Estimated by a model fitted to DFT

According to ML-predicted r2SCAN+rVV10, Pm-3m BaSnO3(110) on P4/nmm AgLaOS(102) has an interface separation energy of 1.35 J/m^2.
According to ML-predicted r2SCAN+rVV10, fcc Pt(111)/rhombohedral Sb₂Te₂Se(0001) (remark: this method failed a lab check: work of separation) has an interface separation energy of 1.35 J/m^2.
According to ML-predicted r2SCAN+rVV10, hexagonal NiAs(101̄1)/trigonal Hf₂N₂S(011̄1) (remark: this method failed a lab check: work of separation) has an interface separation energy of 1.32 J/m^2.
At the ML-predicted r2SCAN+rVV10 level, tetragonal Pd₄Se(001)/fcc Rh(111) shows an interface separation energy of 3.55 J/m^2.
According to ML-predicted r2SCAN+rVV10, tetragonal MoSi₂(101)/tetragonal MnIr(112) has an interface separation energy of 4.01 J/m^2.
At the ML-predicted r2SCAN+rVV10 level, P6/mmm TaB2(10-11) on Cmcm SrSn(010) shows an interface separation energy of 1.17 J/m^2.
According to ML-predicted r2SCAN+rVV10, CsCl-type SmRh(100)/cubic BAs(110) (remark: this method failed a lab check: work of separation) has an interface separation energy of 3.01 J/m^2.
According to ML-predicted r2SCAN+rVV10, Pm-3m Ni3Si(111) on Cmcm NbB(001) has an interface separation energy of 4.4 J/m^2.
According to ML-predicted r2SCAN+rVV10, orthorhombic ZrSi(010)/cubic Ba₂MgWO₆(100) (remark: this method failed a lab check: work of separation) has an interface separation energy of 1.2 J/m^2.
At the ML-predicted r2SCAN+rVV10 level, Nb(110) on BaO-ended BaZrO₃(001) (remark: this method failed a lab check: a work of adhesion's change between two substrates) shows a work of interfacial separation per unit area of 1.05 J/m^2.
According to ML-predicted r2SCAN+rVV10, CsCl-type ThTe(110)/L10 MnPt(001) has an interface separation energy of 2.94 J/m^2.
At the ML-predicted r2SCAN+rVV10 level, Pnma IrSi(011) on I41/amd Sn(110) shows an interface separation energy of 1.83 J/m^2.
At the ML-predicted r2SCAN+rVV10 level, trigonal ZrTe₂(0001)/antifluorite K₂Te(111) (remark: this method failed a lab check: work of separation) shows an interface separation energy of 0.24 J/m^2.
According to ML-predicted r2SCAN+rVV10, Fd-3m ZrMo2(110) on Cmce CoGe2(201) has an interface separation energy of 3.88 J/m^2.
At the ML-predicted r2SCAN+rVV10 level, cubic Ca(111)/cubic SrMg(111) shows an interface separation energy of 1.04 J/m^2.
According to ML-predicted r2SCAN+rVV10, Ca(001) on Al-ended Ti₂AlC(0001) (remark: this method has passed no lab check, and failed one on pairs that react) has a work of interfacial separation per unit area of 1.51 J/m^2.
At the ML-predicted r2SCAN+rVV10 level, Au(111) on ZnGa₂O₄(001) (remark: this method failed a lab check: a work of adhesion's change between two substrates) shows a work of interfacial separation per unit area of 1.03 J/m^2.
At the ML-predicted r2SCAN+rVV10 level, hexagonal MoTe₂(0001)/hexagonal CuScO₂(112̄2) shows an interface separation energy of 0.45 J/m^2.
At the ML-predicted r2SCAN+rVV10 level, orthorhombic RuB₂(001)/orthorhombic RuGa₂(001) (remark: this method failed a lab check: work of separation) shows an interface separation energy of 3.52 J/m^2.
At the ML-predicted r2SCAN+rVV10 level, R-3c RhF3(01-12) on R-3 ZnSnF6(01-12) shows an interface separation energy of 1.63 J/m^2.
At the ML-predicted r2SCAN+rVV10 level, cubic NbC(100)/pyrite-type CuS₂(100) shows an interface separation energy of 1.21 J/m^2.
At the ML-predicted r2SCAN+rVV10 level, P63mc MoN(10-10) on Cmc21 SrBi2Ta2O9(100) (remark: this method failed a lab check: work of separation) shows an interface separation energy of 1.56 J/m^2.
At the ML-predicted r2SCAN+rVV10 level, tetragonal Mo₅Si₃(101)/hexagonal Ru(101̄1) shows an interface separation energy of 5.27 J/m^2.
According to ML-predicted r2SCAN+rVV10, hexagonal NbSi₂(101̄0)/tetragonal ZrAl₃(001) has an interface separation energy of 2.88 J/m^2.
According to ML-predicted r2SCAN+rVV10, hexagonal Ti₃Se₄(101̄0)/CsCl-type SmRh(100) has an interface separation energy of 2.36 J/m^2.
At the ML-predicted r2SCAN+rVV10 level, P63/mmc Re(0001) on I4/mcm Cr5B3(112) shows an interface separation energy of 5.61 J/m^2.
At the ML-predicted r2SCAN+rVV10 level, tetragonal Ba₂Nb₅O₉(001)/rhombohedral Ni₃S₂(101̄1) shows an interface separation energy of 1.66 J/m^2.
According to ML-predicted r2SCAN+rVV10, fcc Pt(110)/B1 NaI(110) (remark: this method failed a lab check: work of separation) has an interface separation energy of 1 J/m^2.
According to ML-predicted r2SCAN+rVV10, RuAl(110) on corundum-type Al₂O₃(011̄2) (remark: this method failed a lab check: a work of adhesion's change between two substrates) has a work of interfacial separation per unit area of 1.5 J/m^2.
At the ML-predicted r2SCAN+rVV10 level, tetragonal InGaSb₂(001) [zincblende (100)]/sodalite-type Ca₄Al₆O₁₃(100) shows an interface separation energy of 0.81 J/m^2.
According to ML-predicted r2SCAN+rVV10, hexagonal BaAgP(101̄2)/rhombohedral GeTe(112̄0) has an interface separation energy of 1.12 J/m^2.
At the ML-predicted r2SCAN+rVV10 level, chalcopyrite AgGaTe₂(101)/orthorhombic CsCuO(110) shows an interface separation energy of 0.34 J/m^2.